Machine-learning estimates, not calculations

Crystal	Method	Remark	Work of separation [J/m²]
orthorhombic ThSe2(001) on a rhombohedral NaLuS2(0001) substrate	ML-r²SCAN+rVV10	-	0.27
WC-type MoP(10-11) on a hexagonal CuScO2(10-10) substrate	ML-r²SCAN+rVV10	this method failed a lab check: work of separation	1.16
P42/mnm Ti2N(110) on P63mc ZnO(10-10)	ML-r²SCAN+rVV10	this method failed a lab check: work of separation	2.98
half-Heusler ZrCoBi(100) on a rock-salt MgO(100) substrate	ML-r²SCAN+rVV10	-	1.02
I-42d CuGaS2(110) on P3121 Te(10-10)	ML-r²SCAN+rVV10	-	0.38
tetragonal Nb5Ge3(101) on an α-BiTaO4(010) substrate	ML-r²SCAN+rVV10	this method failed a lab check: work of separation	2.19
R-3m As(0001) on Pna21 MgGeN2(100)	ML-r²SCAN+rVV10	this method failed a lab check: work of separation	0.91
orthorhombic Ru4Si3(001) on a tetragonal Ba4Sb2O(001) substrate	ML-r²SCAN+rVV10	this method failed a lab check: work of separation	1.43
C2/m Ga4GeO8(001) on F-43m AlSb(110)	ML-r²SCAN+rVV10	-	1.93
cubic RhSi(110) on a tetragonal BAsO4(100) substrate	ML-r²SCAN+rVV10	this method failed a lab check: work of separation	1.15
β′-NbRu(110) on an orthorhombic TiGe2(001) substrate	ML-r²SCAN+rVV10	-	3.93
Cu(001) on B-ended MgB2(0001) (aluminium diboride structure)	ML-r²SCAN+rVV10	this method has passed no lab check, and failed one on pairs that react	4.16
orthorhombic LaFeO3(100) on a hexagonal Si3N4(10-10) substrate	ML-r²SCAN+rVV10	-	2.83
orthorhombic HfSi(001) on a cubic ZnS(111)A substrate	ML-r²SCAN+rVV10	this method failed a lab check: work of separation	1.3
tetragonal CoPt(101) on a hexagonal Be(10-11) substrate	ML-r²SCAN+rVV10	-	4.46
orthorhombic HfTe5(010) on a hexagonal YGa2(11-20) substrate	ML-r²SCAN+rVV10	-	1.06
tetragonal Ni3P(110) on a cubic ZnS(110) substrate	ML-r²SCAN+rVV10	this method failed a lab check: work of separation	0.96
P63/mmc Tb(0001) on I4/mmm La2BiO2(101)	ML-r²SCAN+rVV10	-	2.14
fcc Rh(111) on a tetragonal Ir3Si(101) substrate	ML-r²SCAN+rVV10	-	5.05
Pnma SrRuO3(010) on P-43m Cu3TaS4(100)	ML-r²SCAN+rVV10	this method failed a lab check: work of separation	1.26
Pm-3m CoAl(110) on R-3m PtCoO2(11-20)	ML-r²SCAN+rVV10	-	3.05
hexagonal Ti2InN(10-10) on a CsCl-type SmRh(110) substrate	ML-r²SCAN+rVV10	-	2.07
Zn(0001) in contact with ScPO4(100)	ML-r²SCAN+rVV10	this method failed a lab check: a work of adhesion's change between two substrates	0.46
Pnma SrV2O6(001) on Pnma MoO3(100)	ML-r²SCAN+rVV10	-	0.19